Machine-learning estimates, not calculations

Calculations on cubic Cr(100) on a hexagonal WC(101̄0) substrate with estimated r²SCAN+rVV10 yield a work of separation of 4.9 J/m².
Calculations on P4/nmm PbBrF(001) on P3121 Te(10-10) with estimated r²SCAN+rVV10 yield a work of separation of 0.2 J/m².
Calculations on Cu₃Au(111) bonded to orthorhombic perovskite-type LaGaO₃(120) with estimated r²SCAN+rVV10 (remark: this method failed a lab check: a work of adhesion's change between two substrates) yield a work of separation of 1.1 J/m².
With estimated r²SCAN+rVV10, we obtain for tetragonal NbGa₃(001) on a cubic V₃Ge(110) substrate a work of separation of 4.2 J/m².
Calculations on F-43m AlSb(111)A on Pnma SnS(100) with estimated r²SCAN+rVV10 yield a work of separation of 0.5 J/m².
Calculations on orthorhombic BiTi₈O₇(010) on a hexagonal MoTe₂(0001) substrate with estimated r²SCAN+rVV10 (remark: this method failed a lab check: work of separation) yield a work of separation of 0.7 J/m².
With estimated r²SCAN+rVV10, we obtain for orthorhombic LaFeO₃(110) on an orthorhombic LaBO₃(011) substrate a work of separation of 1.3 J/m².
Calculations on trigonal Ti₂O(011̄1) on a hexagonal Ru(0001) substrate with estimated r²SCAN+rVV10 yield a work of separation of 4.5 J/m².
Calculations on La(001) bonded to zircon-type ZrSiO₄(101) with estimated r²SCAN+rVV10 (remark: this method failed a lab check: a work of adhesion's change between two substrates) yield a work of separation of 1.9 J/m².
Calculations on cubic Si(111) on a monoclinic YTaO₄(010) substrate with estimated r²SCAN+rVV10 yield a work of separation of 1.2 J/m².
Calculations on Mg(0001) on MoN-ended MoN(11−20) (δ-MoN structure) with estimated r²SCAN+rVV10 (remark: this method has passed no lab check, and failed one on pairs that react) yield a work of separation of 2.3 J/m².
Calculations on Nb(110) on OsB2(210) (ruthenium diboride structure) with estimated r²SCAN+rVV10 (remark: this method has passed no lab check, and failed one on pairs that react) yield a work of separation of 4.6 J/m².
With estimated r²SCAN+rVV10, we obtain for Im-3m Ta(110) on R-3c Al2O3(11-23) (remark: this method failed a lab check: work of separation) a work of separation of 2.1 J/m².
Calculations on cubic Cu(100) on an orthorhombic YSi(010) substrate with estimated r²SCAN+rVV10 yield a work of separation of 2.3 J/m².
With estimated r²SCAN+rVV10, we obtain for cubic GaAs(110) on a hexagonal AgCoO₂(101̄0) substrate a work of separation of 1 J/m².
Calculations on hexagonal Ti₂GaC(0001) on an orthorhombic Pt₂Ge₃(100) substrate with estimated r²SCAN+rVV10 yield a work of separation of 4.4 J/m².
With estimated r²SCAN+rVV10, we obtain for cubic LaH₂(111) on a hexagonal WB₂(0001) substrate a work of separation of 2.8 J/m².
With estimated r²SCAN+rVV10, we obtain for P21/c As2Se3(010) on Pm-3m Ca3SnO(110) a work of separation of 1.3 J/m².
Calculations on hexagonal Co(101̄0) on a cubic Na₂O(111) substrate with estimated r²SCAN+rVV10 (remark: this method failed a lab check: work of separation) yield a work of separation of 0.6 J/m².
With estimated r²SCAN+rVV10, we obtain for hexagonal Nb₂GaC(0001) on a hexagonal ZrTe(112̄0) substrate a work of separation of 2.7 J/m².
Calculations on orthorhombic Y₃TaO₇(100) on an orthorhombic Y₃GaO₆(110) substrate with estimated r²SCAN+rVV10 yield a work of separation of 1.7 J/m².
Calculations on Pnma Co2Si(101) on Im-3m Na(110) with estimated r²SCAN+rVV10 yield a work of separation of 1.6 J/m².
Calculations on TiN(001) bonded to B-terminated aluminium diboride-type TiB₂(0001) with estimated r²SCAN+rVV10 (remark: this method has passed no lab check, and failed one on pairs that react) yield a work of separation of 2.8 J/m².
Calculations on Sr(001) on TaN(11−20) (ε-TaN structure) with estimated r²SCAN+rVV10 (remark: this method has passed no lab check, and failed one on pairs that react) yield a work of separation of 1.9 J/m².
Calculations on Fddd TiSi2(111) on Pm-3m LaMg(110) with estimated r²SCAN+rVV10 yield a work of separation of 2.5 J/m².
With estimated r²SCAN+rVV10, we obtain for hexagonal AlB₂(0001) on a tetragonal MgSiAs₂(100) substrate (remark: this method failed a lab check: work of separation) a work of separation of 1.4 J/m².
With estimated r²SCAN+rVV10, we obtain for cubic K₂PtCl₆(100) on a cubic HoN(100) substrate a work of separation of 0.4 J/m².
Calculations on hexagonal Zr(101̄0) on a rhombohedral MoB₂(101̄1) substrate with estimated r²SCAN+rVV10 yield a work of separation of 5.1 J/m².
With estimated r²SCAN+rVV10, we obtain for cubic NiSi₂(110) on a cubic ScRh₃(100) substrate a work of separation of 4.5 J/m².
With estimated r²SCAN+rVV10, we obtain for cubic Ge(110) on a rhombohedral Ba₃V₂O₈(011̄2) substrate a work of separation of 0.8 J/m².
With estimated r²SCAN+rVV10, we obtain for monoclinic MoTe₂(001) on a cubic ZrW₂(111) substrate a work of separation of 2 J/m².
Calculations on orthorhombic CoGe₂(201) on a cubic LaMg(110) substrate with estimated r²SCAN+rVV10 yield a work of separation of 2.6 J/m².